| crystal | symmetry | method | result |
|---|---|---|---|
| RbBS2 | R-3c, no. 167 | ML-r²SCAN+rVV10 | effective mass of a hole (m*_h) 1.81 m0 |
| KMnI3 | Pnma | ML-r²SCAN+U+rVV10 | effective mass of a hole (m*_h) 2.05 m0 |
| BeB2O4 | P21/m | ML-r2SCAN | effective mass of a hole (m*_h) 1.99 m0 |
| LiMg2SnO3N | Pmn2_1, no. 31 | an ML model of a calculation of effective masses (r²SCAN on HSE06's structure, without spin-orbit coupling) | mean hole effective mass m_h* 2.99 m0 |
| LiCuIn2S4 | I-4, no. 82 | ML-r2SCAN | effective mass of a hole (m*_h) 1.57 m0 |
| Rb3LaCl6 | P2_1/c, no. 14 | ML-r²SCAN+rVV10 | effective mass of a hole (m*_h) 15.7 m0 |
| Ba6SnNb4S18 | R-3m | ML-r2SCAN | effective mass of a hole (m*_h) 1.23 m0 |
| Mn3Cr2Nb(PO4)6 | P1, no. 1 | ML-r²SCAN+U | effective mass of a hole (m*_h) 11.0 m0 |